Neural-network predictions for materials that may not exist (not simulated directly):

[ML-HSE06+SOC] interface of In₀.₉₃₇₅Ga₀.₀₆₂₅As₀.₅₆₂₅P₀.₄₃₇₅ with In₀.₈₇₅Al₀.₁₂₅As₀.₅Sb₀.₅ on GaSb(001) (remark: this method failed a lab check): conduction band offset of In₀.₈₇₅Al₀.₁₂₅As₀.₅Sb₀.₅ with respect to In₀.₉₃₇₅Ga₀.₀₆₂₅As₀.₅₆₂₅P₀.₄₃₇₅ = 0.2 eV
[ML-HSE06+SOC] interface of InAs₁₋ₓPₓ (x = 0.4375) with Al₀.₇₅Ga₀.₂₅As₀.₃₇₅Sb₀.₆₂₅ on InAs(110) (remark: this method failed a lab check): valence band offset of InAs₀.₅₆₂₅P₀.₄₃₇₅ with respect to Al₀.₇₅Ga₀.₂₅As₀.₃₇₅Sb₀.₆₂₅ = -0.3 eV
[ML-PBE0] zinc chloride (space group Fd3̄m, #227): estimated band gap = 6.0 eV
[ML-r2SCAN+rVV10] YCrO₃(001) on a KMgF₃(110) substrate (remark: this method failed a lab check): work of separation W_sep = 2.4 J/m^2
[ML-DFT-HSE06] Na₃PSe₃S (space group R3c, #161): estimated band gap = 2.5 eV
[ML-DFT-HSE06] Ra₁₂Sn₄OS₁₅ (space group I4̄3m, #217): estimated band gap = 2.6 eV
[ML-r2SCAN+rVV10] 2L-CuS (remark: this method failed a lab check): ideal work of separation = 0.38 J/m^2
[ML-r2SCAN+rVV10] GeAs2Se5 (space group P1): hole effective mass = 1.2 m₀